Machine-learning estimates, not calculations

1. P4/mmm SrNb4O6(001) on P63/mmc Re(0001): estimated r2SCAN+rVV10 W_sep 1.74 J m⁻²
2. Pm-3m CoGa(110)/I4/mmm MoSi2(110) interface: estimated r2SCAN+rVV10 W_sep 3.62 J m⁻²
3. Fm-3m Pd(111)/Fm-3m Al(110) interface: estimated r2SCAN+rVV10 W_sep 4.24 J m⁻²
4. spinel-type ZnGa2O4(001) covered by Ru(0001): estimated r2SCAN+rVV10 (remark: this method failed a lab check: a work of adhesion's change between two substrates) W_sep 1.59 J m⁻²
5. Pnma TiSi(001)/P63/mmc Tc(10-11) interface: estimated r2SCAN+rVV10 W_sep 4.6 J m⁻²
6. P-62m TaN(11-20) on P4/mmm TiAlN2(110) [rock salt (100)]: estimated r2SCAN+rVV10 W_sep 3.46 J m⁻²
7. CrB-type YSi(010) covered by CuPd(110): estimated r2SCAN+rVV10 (remark: this method has passed no lab check, and failed one on pairs that react) W_sep 3.16 J m⁻²
8. Pnma Ni2Si(100)/Fm-3m RbCl(100) interface: estimated r2SCAN+rVV10 (remark: this method failed a lab check: work of separation) W_sep 0.59 J m⁻²